ML estimates for known or invented materials (not calculations).

Calculations on IrSb on top of amorphous SiO<sub>2</sub> with ML-r²SCAN (remark: a learned potential made the glass) yield a work of separation W<sub>sep</sub> without relaxation of 0.04 J m⁻².
Calculations on crystalline CrNb on amorphous ZrO2 with 7 O/nm² between them with ML-r²SCAN (remark: a learned potential made the glass) yield a work of separation W<sub>sep</sub> without relaxation of 2.94 J m⁻².
With ML-r²SCAN, we obtain for Nb<sub>3</sub>Ca on top of amorphous HfO<sub>2</sub> (remark: a learned potential made the glass) a work of separation W<sub>sep</sub> without relaxation of 2.72 J m⁻².
Calculations on crystalline Rh<sub>3</sub>Hf on top of amorphous Al<sub>2</sub>O<sub>3</sub> with ML-r²SCAN (remark: a learned potential made the glass) yield a work of separation W<sub>sep</sub> without relaxation of 2.50 J m⁻².
With ML-r²SCAN, we obtain for GaMg on top of amorphous ZrO<sub>2</sub> (remark: a learned potential made the glass) a work of separation W<sub>sep</sub> without relaxation of 1.90 J m⁻².
Calculations on crystalline MoTa on amorphous Al2O3 with ML-r²SCAN (remark: a learned potential made the glass) yield a work of separation W<sub>sep</sub> without relaxation of 2.73 J m⁻².
With ML-r²SCAN, we obtain for ZnSi on top of amorphous SiO<sub>2</sub> (remark: a learned potential made the glass) a work of separation W<sub>sep</sub> without relaxation of 0.47 J m⁻².
With ML-r²SCAN, we obtain for crystalline HfN on amorphous HfO2 (remark: a learned potential made the glass) a work of separation W<sub>sep</sub> without relaxation of 2.78 J m⁻².